ML-r²SCAN gives monoclinic LiTl3SiSn3O7 (space group #4) a maximum e_31,f of a clamped film of 0.267 C/m2.